# Machine-learning estimates for materials that may not exist (not simulated directly)

ML-HSE06 run on C₁₁H₁₄N₂O₆Se (P2₁) finished: estimated direct band gap = 4.14 eV
ML-r2SCAN with HSE06's shift run on amorphous Ta65Co35 oxide (remark: a learned potential made the glass; this method failed a lab check) finished: index of refraction at 633 nm = 2.095
ML-r²SCAN run on NaAcW₂O₈ (I4̄) finished: VB1–VB2 splitting = 0.001 eV
ML-r2SCAN+rVV10 run on ordered Ca₀.₅Sr₀.₅Te (P4/mmm), temperature: 300 K finished: coherences' conductivity κ_C as a percentage of total lattice thermal conductivity = 1.4
ML-r²SCAN run on Be₂(BO₃)(TaO₃) (Pma2) finished: mean atomic volume = 9.45 A^3/atom
ML-r²SCAN run on Lu3YO6 (R-3), at 300 K finished: median relaxation time of heat-carrying phonons = 43 ps
ML-r²SCAN run on V₅Ir₃ (Cmmm) finished: wavelength of the dip in reflectivity = 508 nm
ML-r2SCAN+rVV10 shifted to the HSE06 gap run on MgHf₂N₂Se₂ (R3̄m) finished: estimated E_onset − E_g = 1.239 eV